ML estimates for known or invented materials (not calculations).

ML-r2SCAN+rVV10 gives tetragonal CuAu(101) on top of orthorhombic Ag2SeO4(011), coincidence cell 2 a smallest cross-interface atomic separation of 2.05 angstrom.